Machine-learning estimates for materials that may not exist (not simulated directly):

Y$_x$Bi$_{1-x}$ScO$_3$ (x = 0.5)/LaScO$_3$ interface (substrate: NaTa$_{0.25}$Nb$_{0.75}$O$_3$(001))
functional: an ML model of a dielectric-dependent hybrid + spin-orbit coupling
remark: this method failed a lab check
electron barrier from the first layer into the second: 1.08 eV

LaScO$_3$/NaSbO$_3$ interface (substrate: Ba$_{0.5}$Pb$_{0.5}$TiO$_3$(001))
functional: an ML model of a dielectric-dependent hybrid + spin-orbit coupling
remark: this method failed a lab check
electron barrier from the first layer into the second: -3.90 eV

β-(Al$_x$Ga$_{1-x}$)$_2$O$_3$ (x = 0.375)/β-Al$_{1.5}$In$_{0.25}$Ga$_{0.25}$O$_3$ interface (substrate: β-Al$_{0.25}$Ga$_{1.75}$O$_3$(010))
functional: an ML model of a dielectric-dependent hybrid + spin-orbit coupling
remark: this method failed a lab check
electron barrier from the first layer into the second: 0.18 eV

NaSbO3/KTaO3 on La0.5Bi0.5AlO3(001)
functional: an ML model of a dielectric-dependent hybrid + spin-orbit coupling
remark: this method failed a lab check
electron barrier from the first layer into the second: 0.67 eV

La0.5Y0.5InO3/KTaO3 on SrTiO3(001)
functional: an ML model of a dielectric-dependent hybrid + spin-orbit coupling
remark: this method failed a lab check
electron barrier from the first layer into the second: -1.45 eV

Ba$_x$Pb$_{1-x}$HfO$_3$ (x = 0.5)/La$_x$Y$_{1-x}$ScO$_3$ (x = 0.5) interface (substrate: GdScO$_3$(001))
functional: an ML model of a dielectric-dependent hybrid + spin-orbit coupling
remark: this method failed a lab check
electron barrier from the first layer into the second: 1.95 eV

Sr$_x$Pb$_{1-x}$SnO$_3$ (x = 0.5)/KTaO$_3$ interface (substrate: PbHf$_{0.5}$Sn$_{0.5}$O$_3$(001))
functional: an ML model of a dielectric-dependent hybrid + spin-orbit coupling
remark: this method failed a lab check
electron barrier from the first layer into the second: -0.07 eV

β-Al0.25In0.25Ga1.5O3/β-In0.25Ga1.75O3 on β-AlGaO3(010)
functional: an ML model of a dielectric-dependent hybrid + spin-orbit coupling
remark: this method failed a lab check
electron barrier from the first layer into the second: -0.24 eV

Sr$_x$Ba$_{1-x}$TiO$_3$ (x = 0.5)/CaSnO$_3$ interface (substrate: NaNbO$_3$(001))
functional: an ML model of a dielectric-dependent hybrid + spin-orbit coupling
remark: this method failed a lab check
electron barrier from the first layer into the second: 0.82 eV

β-Al$_{1.25}$In$_{0.25}$Ga$_{0.5}$O$_3$/β-Al$_{0.75}$In$_{0.5}$Ga$_{0.75}$O$_3$ interface (substrate: β-Al$_{0.5}$Ga$_{1.5}$O$_3$(−201))
functional: an ML model of a dielectric-dependent hybrid + spin-orbit coupling
remark: this method failed a lab check
electron barrier from the first layer into the second: -0.62 eV

K0.5Ag0.5TaO3/BaTiO3 on PbSnO3(001)
functional: an ML model of a dielectric-dependent hybrid + spin-orbit coupling
remark: this method failed a lab check
electron barrier from the first layer into the second: -0.33 eV

SrZrO$_3$/La$_{0.5}$Bi$_{0.5}$Sc$_{0.5}$Lu$_{0.5}$O$_3$ interface (substrate: SrZrO$_3$(001))
functional: an ML model of a dielectric-dependent hybrid + spin-orbit coupling
remark: this method failed a lab check
electron barrier from the first layer into the second: -0.82 eV

β-Al0.25Ga1.75O3/β-In0.5Ga1.5O3 on β-Ga2O3(001)
functional: an ML model of a dielectric-dependent hybrid + spin-orbit coupling
remark: this method failed a lab check
electron barrier from the first layer into the second: -0.53 eV

Ba$_x$Sr$_{1-x}$TiO$_3$ (x = 0.5)/BaTiO$_3$ interface (substrate: AgNbO$_3$(001))
functional: an ML model of a dielectric-dependent hybrid + spin-orbit coupling
remark: this method failed a lab check
electron barrier from the first layer into the second: -0.03 eV

AgNbO3–BiSc0.75Al0.25O3 heterointerface, pseudomorphic on Sr0.5Pb0.5HfO3(001)
functional: an ML model of a dielectric-dependent hybrid + spin-orbit coupling
remark: this method failed a lab check
electron barrier from the first layer into the second: 0.98 eV

β-(Al$_x$In$_{1-x}$)$_2$O$_3$ (x = 0.75)/β-(Al$_x$Ga$_{1-x}$)$_2$O$_3$ (x = 0.375) interface (substrate: β-Al$_{0.5}$In$_{0.25}$Ga$_{1.25}$O$_3$(001))
functional: an ML model of a dielectric-dependent hybrid + spin-orbit coupling
remark: this method failed a lab check
electron barrier from the first layer into the second: -0.22 eV

K$_x$Ag$_{1-x}$NbO$_3$ (x = 0.5)/PbHf$_x$Ti$_{1-x}$O$_3$ (x = 0.5) interface (substrate: SrTiO$_3$(001))
functional: an ML model of a dielectric-dependent hybrid + spin-orbit coupling
remark: this method failed a lab check
electron barrier from the first layer into the second: 1.06 eV

β-AlGaO$_3$/β-Ga$_2$O$_3$ interface (substrate: β-Al$_{1.25}$In$_{0.25}$Ga$_{0.5}$O$_3$(001))
functional: an ML model of a dielectric-dependent hybrid + spin-orbit coupling
remark: this method failed a lab check
electron barrier from the first layer into the second: -0.96 eV

β-(Al$_x$Ga$_{1-x}$)$_2$O$_3$ (x = 0.625)/β-(Al$_x$Ga$_{1-x}$)$_2$O$_3$ (x = 0.25) interface (substrate: β-Ga$_2$O$_3$(−201))
functional: an ML model of a dielectric-dependent hybrid + spin-orbit coupling
remark: this method failed a lab check
electron barrier from the first layer into the second: -0.70 eV

β-Al$_{1.25}$In$_{0.5}$Ga$_{0.25}$O$_3$/β-Al$_x$In$_{1-x}$GaO$_3$ (x = 0.75) interface (substrate: β-In$_{0.25}$Ga$_{1.75}$O$_3$(001))
functional: an ML model of a dielectric-dependent hybrid + spin-orbit coupling
remark: this method failed a lab check
electron barrier from the first layer into the second: -0.05 eV

KTaO$_3$/Ca$_x$Pb$_{1-x}$SnO$_3$ (x = 0.5) interface (substrate: K$_{0.5}$Ag$_{0.5}$TaO$_3$(001))
functional: an ML model of a dielectric-dependent hybrid + spin-orbit coupling
remark: this method failed a lab check
electron barrier from the first layer into the second: 0.47 eV

PbZr$_x$Ti$_{1-x}$O$_3$ (x = 0.5)/AgTaO$_3$ interface (substrate: SrTiO$_3$(001))
functional: an ML model of a dielectric-dependent hybrid + spin-orbit coupling
remark: this method failed a lab check
electron barrier from the first layer into the second: -0.21 eV

KTa$_x$Nb$_{1-x}$O$_3$ (x = 0.25)/SrSn$_x$Ti$_{1-x}$O$_3$ (x = 0.5) interface (substrate: BaSn$_{0.75}$Ge$_{0.25}$O$_3$(001))
functional: an ML model of a dielectric-dependent hybrid + spin-orbit coupling
remark: this method failed a lab check
electron barrier from the first layer into the second: 1.72 eV

PbTiO$_3$/BaTiO$_3$ interface (substrate: NdGaO$_3$(001))
functional: an ML model of a dielectric-dependent hybrid + spin-orbit coupling
remark: this method failed a lab check
electron barrier from the first layer into the second: -0.07 eV